Estimated by a model fitted to DFT

* monoclinic ZrO2, complex of substitutional Si on the Zr site and Al substituting for Zr at nearest-neighbour separation: estimated HSE06 charge-neutral pair binding energy 0.79 eV
* zinc-blende SiGe [F-43m], Pt-on-Si substitution next to Li at an interstitial site, an ordered alloy: surrogate HSE06 binding energy associated with Pt_Si(-2) + Li_i(+1) → Pt_Si–Li_i(-1) 0.92 eV
* litharge-type SnO, complex of substitutional magnesium on the tin sublattice and substitutional niobium on the tin sublattice: surrogate HSE06 binding energy (positive if they attract) (Fermi level at the conduction band's bottom) 0.59 eV
* rutile GeO2, C replacing an O atom next to a H interstitial: estimated HSE06 binding energy (positive if they attract) (C_O(0) + H_i(+1) → C_O–H_i(+1)) 0.71 eV
* 4H-SiC, nearest-neighbor pair of tin in place of one silicon atom and chlorine replacing a silicon atom: surrogate HSE06 binding energy (positive if they attract) (Cl_Si(-2) + Sn_Si(0) → Cl_Si–Sn_Si(-2)) 0.19 eV
* monoclinic HfO2, Na_Hf-F_i complex: estimated HSE06 neutral binding energy 0.84 eV
* beta-Ga2O3 [C2/m], S-on-O substitution next to the Ag-on-Ga substitution: ML-predicted HSE06 charge-conserving binding energy for Ag_Ga(0) + S_O(+2) → Ag_Ga–S_O(+2) 2.9 eV
* c-In2O3, Sc occupying one In site as a nearest neighbour of K at a site normally held by In: ML-estimated HSE06 binding energy (positive if they attract) (Fermi level at the conduction band's bottom) 0.11 eV
* diamond-cubic Ge [Fd-3m], Mo in place of one Ge atom next to a K_i interstitial: ML-estimated HSE06 binding energy, neutral complex from neutral partners 0.32 eV
* zinc-blende ZnSe [F-43m], single Se vacancy next to a single Zn interstitial: ML-estimated HSE06 fixed-charge binding energy (q = +4) -1.27 eV
* low quartz (SiO2), Hf_Si-Zn_Si complex: ML-predicted HSE06 binding energy (positive if they attract) (Hf_Si(0) + Zn_Si(0) → Hf_Si–Zn_Si(0)) 1.03 eV
* 2H-AlN, In on the Al site next to a Nb atom occupying an Al site: surrogate HSE06 complex binding energy, In_Al(0) + Nb_Al(-1) → In_Al–Nb_Al(-1) 0.22 eV
* wurtzite GaN, Nb_Ga substitution paired with an extra, interstitial gallium atom: estimated HSE06 energy released by the reaction Nb_Ga(+2) + Ga_i(+1) → Nb_Ga–Ga_i(+3) 0.48 eV
* sinoite (Si2N2O), first-neighbour pair formed by the Ti-on-Si substitution and substitutional B on the Si site: ML-estimated HSE06 binding energy for B_Si(0) + Ti_Si(0) → B_Si–Ti_Si(0) 0.39 eV
* BN [F-43m], nearest-neighbor pair of interstitial Na and a Cr atom at an interstitial site: ML-estimated HSE06 E_B (neutral) 2.15 eV
* bixbyite Sc2O3, complex of Li substituting for Sc and the Sc monovacancy at nearest-neighbour separation: estimated HSE06 energy lowering upon pairing, Li_Sc(-2) + v_Sc(-3) → Li_Sc–v_Sc(-5) -1.29 eV
* beta-Si3N4, nearest-neighbour pair of substitutional C on the Si site and the C-on-Si substitution: surrogate HSE06 complex binding energy for total charge -2 1.55 eV
* C [Fd-3m], As on the C sublattice as a nearest neighbour of Ga on the C sublattice: estimated HSE06 binding energy (positive if they attract) (between neutral defects) 3.94 eV
* wurtzite ZnO, Cd on Zn's site next to Fe on Zn's site: estimated HSE06 binding energy (positive if they attract) (Cd_Zn(+1) + Fe_Zn(+1) → Cd_Zn–Fe_Zn(+2)) -0.02 eV
* α-Al2O3 [R-3c], F_O-Sr_Al complex: ML-estimated HSE06 binding energy (positive if they attract) (F_O(+1) + Sr_Al(0) → F_O–Sr_Al(+1)) 0.75 eV
* zinc-blende InP, single O atom replacing P adjacent to F at a site normally held by P: ML-HSE06 binding energy (positive if they attract) (F_P(+2) + O_P(+1) → F_P–O_P(+3)) -0.13 eV
* cassiterite (SnO2), complex of an As atom occupying a Sn site and a N_O substitution: estimated HSE06 neutral-state association energy 1.38 eV
* zinc-blende GaAs, substitutional Zr on the Ga site in the first coordination shell of Zn substituting for Ga: estimated HSE06 binding energy for E_F pinned at the valence band's top 0.32 eV
* diamond cubic Si, first-neighbour pair formed by Pt substituting for Si and Pd substituting for Si: estimated HSE06 neutral-state association energy 1.22 eV